Learned estimates of DFT results for possibly hypothetical materials (not calculations).

At the ML-r²SCAN with HSE06 band edges level, an O monovacancy (V_O) in La3IrO6 (R-3) (growth conditions giving the lowest defect formation energy) (remark: further charges may be stable) shows a formation energy (EF = Eg/2) of 2.78 eV.

According to ML-r²SCAN, Mn3PtS6 (R3) has an incompressibility of 83 GPa.

According to ML-r²SCAN, Sr8NiPt2 (C2/m) has a free-carrier plasma frequency of 2.07 eV.

At the ML model of a dielectric-dependent hybrid + spin-orbit coupling level, the Sr0.5Ca0.5Zr0.75Sn0.25O3/Ba0.5Sr0.5HfO3 heterojunction grown on BaSnO3(001) (remark: this method failed a lab check) shows a VBM of Sr0.5Ca0.5Zr0.75Sn0.25O3 relative to Ba0.5Sr0.5HfO3 of -0.07 eV.

At the ML-r²SCAN level, a (130)-oriented surface of Ca4SiSe2 (Cmcm) shows an E_vac − E_VBM of 3.04 eV.

According to ML-r²SCAN with HSE06 band edges, a N dopant on a S site (N_S) in Mg2ZnS3 (Cc) (remark: further charges may be stable) has a transition level ε(0/−) measured from the VBM of 1.05 eV.

At the ML-r²SCAN with HSE06 band edges level, H-terminated diamond(100) with an YSb overlayer (remark: this method failed a lab check) shows an electron barrier height of 3.94 eV.

At the ML-r²SCAN+rVV10 level, melt-quenched amorphous In30.1Sr12.3O57.5 (remark: a learned potential made the glass) shows a mass density of 6.10 g/cc.

According to ML-r²SCAN, LaTa3O7 (P-4m2) has an average linear thermal expansivity at T = 300 K of 4.7 ×10⁻⁶ K⁻¹.

According to ML-r²SCAN+rVV10 with HSE06 band edges, the ZnTe(110)/InGa3N4(010) [wurtzite (11-20)] heterojunction has a VBM of ZnTe relative to InGa3N4 of 0.98 eV.

At the ML-r²SCAN level, Rb2CdSiTe2Se2 (Fmm2) (remark: without LO-TO splitting) shows a top zone-centre optical mode of 392 cm-1.

According to ML-r²SCAN, Ti5WCo4 (P4/mmm) has an incompressibility of 166 GPa.

According to ML-r²SCAN, BaSr6CaPt5Au5 (Imma) has a free-carrier plasma frequency of 2.88 eV.

According to ML-r²SCAN, Y2Al2Co2Cu5Si3Ir2 (Immm) has an estimated energy gap of 0.00 eV.

According to ML-r²SCAN+rVV10, K12H19BO3 (P-1) has an effective mass of electrons of 1.02 m0.

According to ML-r²SCAN with hybrid band edges, the a-Hf0.6Sr0.4O1.6/4H-SiC interface (remark: a learned potential made the glass; this method failed a lab check) has a CBO (Hf0.6Sr0.4O1.6 relative to 4H-SiC) of 0.41 eV.